Hf2CuAu3 (space group P4mm) by ML-r²SCAN => predicted band-gap energy 0.00 eV
Cs2RbInHg2 (space group Ibam) by ML-r2SCAN+rVV10 => predicted band-gap energy 0.00 eV
CsMgAl5Mo3S11 (space group P4/mmm) by ML-r2SCAN+rVV10 => predicted band-gap energy 0.71 eV
LiFr2Te3 (space group C2/m) by ML-r2SCAN+rVV10 => predicted band-gap energy 0.66 eV
Zn9Ga2Al (space group P4/mmm) by ML-r²SCAN => predicted band-gap energy 0.00 eV
UOI4 (space group I4/m) by ML-r2SCAN+rVV10 => predicted band-gap energy 0.62 eV
GdOs4B4 (space group I41/acd) by ML-r²SCAN => predicted band-gap energy 0.00 eV
LaAl11 (space group I41/amd) by ML-r²SCAN => predicted band-gap energy 0.00 eV
K4HI2F (space group P2/m) by ML-r2SCAN+rVV10 => predicted band-gap energy 4.19 eV
RbBa4Si5 (space group Pmmn) by ML-r2SCAN+rVV10 => predicted band-gap energy 0.00 eV
Ag2CdNS4 (space group I-42m) by ML-r²SCAN => predicted band-gap energy 0.00 eV
Mg2CdAs2 (space group Pnma) by ML-r²SCAN => predicted band-gap energy 0.90 eV